{"compound": "28.1B2O3-20Al2O3-28.1TiO2-23.7ZrO2 glass (mol%)", "method": "ML-r2SCAN+rVV10", "remark": "a learned potential made the glass", "elastic modulus (E) [GPa]": 98}
{"compound": "Y0.93Si0.07O1.316N0.146 glass", "method": "ML-r2SCAN+rVV10", "remark": "a learned potential made the glass", "elastic modulus (E) [GPa]": 108}
{"compound": "70.1ZrO2-29.9Nb2O5 glass (mol%)", "method": "ML-r2SCAN+rVV10", "remark": "a learned potential made the glass", "elastic modulus (E) [GPa]": 107}
{"compound": "53.1GeO2-23.5Al2O3-17.3HfO2-6.2ZrO2 glass (mol%)", "method": "ML-r2SCAN+rVV10", "remark": "a learned potential made the glass", "elastic modulus (E) [GPa]": 109}
{"compound": "Al0.63Si0.37O0.932N0.502 glass", "method": "ML-r2SCAN+rVV10", "remark": "a learned potential made the glass", "elastic modulus (E) [GPa]": 170}
{"compound": "67GeO2-22MgO-11CaO glass (mol%)", "method": "ML-r2SCAN+rVV10", "remark": "a learned potential made the glass", "elastic modulus (E) [GPa]": 75}
{"compound": "43.8TiO2-37.9SiO2-18.3B2O3 glass (mol%)", "method": "ML-r2SCAN+rVV10", "remark": "a learned potential made the glass", "elastic modulus (E) [GPa]": 59}
{"compound": "glassy Ti54Lu27Zr19", "method": "ML-r²SCAN", "remark": "a learned potential made the glass; the modulus is about 15% above a fully relaxed glass's", "elastic modulus (E) [GPa]": 65}
{"compound": "amorphous Se25In29Te38S8", "method": "ML-r2SCAN+rVV10", "remark": "a learned potential made the glass", "elastic modulus (E) [GPa]": 26.1}
{"compound": "amorphous Si33P32In27B8 oxide", "method": "ML-r2SCAN+rVV10", "remark": "a learned potential made the glass", "elastic modulus (E) [GPa]": 60}
{"compound": "amorphous Co68Hf24La8 oxide", "method": "ML-r2SCAN+rVV10", "remark": "a learned potential made the glass", "elastic modulus (E) [GPa]": 111}
{"compound": "glassy Fe50Ta44Nb6", "method": "ML-r²SCAN", "remark": "a learned potential made the glass; the modulus is about 15% above a fully relaxed glass's", "elastic modulus (E) [GPa]": 140}